ML-r2SCAN+rVV10 shifted to the HSE06 gap gives triclinic Fr<sub>2</sub>Tl<sub>8</sub>AgHBr<sub>12</sub> (space group P-1, no. 2) an α<sub>direct</sub> at λ = 589 nm of 0.0 per μm.
ML-r2SCAN+U shifted to the HSE06 gap predicts that tetragonal CuTi(PO<sub>4</sub>)<sub>2</sub> (space group I4<sub>1</sub>/amd, no. 141) has an α<sub>direct</sub> at λ = 589 nm of 0.0 per μm.
ML-r2SCAN+U shifted to the HSE06 gap gives Sr3Zr2VO9 (space group C2/m) an α<sub>direct</sub> at λ = 589 nm of 0.0 per μm.
ML-r2SCAN shifted to the HSE06 gap predicts that orthorhombic Li<sub>2</sub>ErWO<sub>4</sub>(PO<sub>4</sub>) (space group Ibca, no. 73) has an α<sub>direct</sub> at λ = 589 nm of 0.0 per μm.
ML-r2SCAN shifted to the HSE06 gap gives tetragonal BaY<sub>2</sub>PtO<sub>5</sub> (space group P4/mbm, no. 127) an α<sub>direct</sub> at λ = 589 nm of 0.0 per μm.
ML-r2SCAN+rVV10 shifted to the HSE06 gap gives Tl3CeY2S6 (space group C2/m) an α<sub>direct</sub> at λ = 589 nm of 0.0 per μm.
ML-r2SCAN+U shifted to the HSE06 gap predicts that monoclinic CaMn(AsO<sub>4</sub>)<sub>2</sub> (space group C2/m, no. 12) has an α<sub>direct</sub> at λ = 589 nm of 0.0 per μm.
ML-r2SCAN shifted to the HSE06 gap predicts that ScTlBi6Te2O14 (space group P-1) has an α<sub>direct</sub> at λ = 589 nm of 0.0 per μm.